ML-r2SCAN+rVV10 gives a film of rock-salt NbN (100) on Ba2ZrO4 (001) (remark: this method failed a lab check) a work of separation (WoS) of 0.92 J/m^2.
ML-DFT-HSE06 gives Nd2Cd6O9 (P-31m, No. 162) (remark: 4f levels left out) an estimated Eg of 2.08 eV.
ML-DFT-HSE06 gives Pd2RuWCl12 (P-1) an estimated Eg of 1.30 eV.
ML-r2SCAN+rVV10, averaged at 300 K gives AgCuRe2O8 (C2/m, No. 12) an average hole effective mass of 5.9 m0.
ML-r2SCAN+rVV10 gives two-layer CaGa2S4 (remark: this method failed a lab check) a reversible work of separation per unit interface area of 0.292 J/m^2.
ML-r2SCAN+U and HSE06 gives KPtF4·2H2O (C2/c, No. 15) a static relative permittivity of 5.28.
ML-HSE06 with spin–orbit coupling predicts that the interface of Al0.875Ga0.125As0.0625P0.9375 with Al0.375Ga0.625As0.375P0.625 (substrate: GaAs0.125P0.875(001)) (remark: this method failed a lab check) has a ΔEv (Al0.875Ga0.125As0.0625P0.9375 relative to Al0.375Ga0.625As0.375P0.625) of -0.55 eV.
ML-DFT-r2SCAN gives crystalline Ag3Ti on amorphous ZrO2 with 2 O/nm² between them (remark: a learned potential made the glass; this method failed a lab check) an EWF of 3.99 eV.
ML-DFT-HSE06 predicts that the (100) face of KLaCu2Sb2S6 (Pmn21, No. 31) (from the bulk band edges) has an ionisation energy of 5.20 eV.
ML-DFT-r2SCAN predicts that amorphous Si50Y33Al17 oxide (remark: a learned potential made the glass) has a ΔEf of -3.25 eV atom⁻¹.
ML-HSEsol gives BaRa2Cu3O6 (P4/nmm) an estimated Eg of 1.91 eV.
ML-r2SCAN+rVV10 gives BeAl2O4 (Pc, No. 7) a static relative permittivity of 7.7.
ML-r2SCAN+rVV10 predicts that a film of Sb2Te3 (0001) on Si (100), coincidence cell 3 (remark: this method failed a lab check) has a work of separation (WoS) of 0.89 J/m^2.
ML-DFT-HSE06 predicts that K2S (I4/mcm, No. 140) has an estimated Eg of 3.13 eV.
ML-r2SCAN+rVV10 with HSE06 band edges predicts that a ZrSe3 (001)/BaSnO3 (110) junction has a ΔEv (ZrSe3 relative to BaSnO3) of 1.77 eV.
ML-HSE06, on the structure from r2SCAN+U predicts that Sr2LaCo2Mo3O15 (R-3, No. 148) has an ε_inf of 4.44.